Estimates, from a fitted model

# ML-estimated coefficient of thermal conductivity [W/(m K)]; ML-estimated compression modulus [gigapascals]; ML-estimated volume per atom [Å^3]; ML-estimated enthalpy of formation from the elements [eV/atom]; ML-estimated Debye θ [kelvins]
K6GeAs2, 0.81 16.9 35.0 -0.46 191
SrMg(GeO3)2, 3.83 99 12.48 -2.59 467
Ag3NbTe2.7Se1.3, 0.71 22.5 29.6 -0.33 153
Yb2ReSeO4, 3.08 146 14.04 -2.61 305
Se2Te, 1.59 19.2 28.2 -0.03 160
BaGa2Te4, 1.08 24.1 34.6 -0.92 167
K5CeCl8, 0.98 19.1 31.5 -2.39 211
Ta2ZnS5, 1.88 66 19.88 -1.07 248
Fe0.97Mo0.03Sb, 4.10 90 17.64 -0.07 316
TmSbPd, 3.04 100 22.5 -1.19 269
Rb9BiSe6, 0.55 17.0 38.4 -1.16 140
Eu2BeTcO6, 5.3 180 11.34 -2.85 461
Mn0.97Zn0.03PS3, 5.4 33.3 20.8 -0.70 252
Ca0.3Sn0.7S, 0.98 45.1 24.1 -1.04 261
HgBi6Se10, 0.71 46.7 28.1 -0.31 163
Mg2AgAlS4, 1.39 64 21.8 -1.31 310
P-62m ZrSb0.05P0.95Ru, 7.4 199 15.33 -1.17 348
Fe2SiO5, 7.5 162 10.78 -2.21 602
B5NO10, 4.41 29.9 11.43 -2.03 453
Dy3SbO7, 1.73 164 13.15 -3.29 456
Fd-3m Ho1.8Er0.2Sn2O7, 2.33 197 12.63 -2.92 500
KLi2I3, 0.84 15.4 33.1 -1.51 159
Ho4Zr(TeO)4, 1.84 58 21.4 -2.74 239
Al0.59In0.41As, 7.3 70 24.6 -0.47 310
CaCeO3, 4.51 120 14.64 -3.56 452
ZnC24N2F20, 2.17 12.0 12.50 -0.87 231
F-43m PrFeGa, 3.99 73 20.3 -0.39 238
Ni2AgF5, 2.43 87 11.97 -1.96 328
Al2Ba5Sb6, 0.92 33.4 36.6 -1.00 190
RbSmZnSe3, 1.06 27.7 29.1 -1.60 188
AgScS2, 1.37 69 19.86 -1.43 264
FeNiO2, 10.8 162 9.97 -1.37 481